# Approximate values from a learned model for possibly hypothetical materials (not calculations)

At the ML-HSE06 + spin-orbit coupling level, the interface of Zn0.9375Cd0.0625Se with In0.1875Al0.375Ga0.4375As, strained to In0.4375Ga0.5625P (001) (remark: this method failed a lab check) shows a VBO (Zn0.9375Cd0.0625Se − In0.1875Al0.375Ga0.4375As) of -0.78 eV.
According to ML-HSE06 + spin-orbit coupling, the interface of MgTe with InSb, strained to In0.25Al0.75Sb (001) (remark: this method failed a lab check) has a VBO (MgTe − InSb) of -1.63 eV.
At the ML-HSE06 + spin-orbit coupling level, the interface of Al0.8125Ga0.1875As with AlAs0.0625P0.9375, strained to GaAs (001) (remark: this method failed a lab check) shows a VBO (Al0.8125Ga0.1875As − AlAs0.0625P0.9375) of 0.43 eV.
At the ML-HSE06 + spin-orbit coupling level, the interface of In0.4375Al0.375Ga0.1875As with Cd0.625Mg0.375S0.0625Se0.9375, strained to GaSb (001) (remark: this method failed a lab check) shows a VBO (In0.4375Al0.375Ga0.1875As − Cd0.625Mg0.375S0.0625Se0.9375) of 1.08 eV.
According to ML-HSE06 + spin-orbit coupling, the interface of Al0.5625Ga0.4375As0.3125Sb0.6875 with Al0.6875Ga0.3125Sb, strained to GaAs0.1875Sb0.8125 (001) (remark: this method failed a lab check) has a VBO (Al0.5625Ga0.4375As0.3125Sb0.6875 − Al0.6875Ga0.3125Sb) of -0.17 eV.
At the ML-HSE06 + spin-orbit coupling level, the interface of GaAs0.0625P0.9375 with GaAs0.5P0.5, strained to GaAs (001) (remark: this method failed a lab check) shows a VBO (GaAs0.0625P0.9375 − GaAs0.5P0.5) of -0.11 eV.
According to ML-HSE06 + spin-orbit coupling, the interface of In0.25Al0.75As0.375P0.625 with In0.3125Al0.6875P, strained to GaAs (001) (remark: this method failed a lab check) has a VBO (In0.25Al0.75As0.375P0.625 − In0.3125Al0.6875P) of 0.15 eV.
According to ML-HSE06 + spin-orbit coupling, the interface of In0.375Al0.625As with Si0.15625Ge0.84375, strained to Ge (110) (remark: this method failed a lab check) has a VBO (In0.375Al0.625As − Si0.15625Ge0.84375) of -0.65 eV.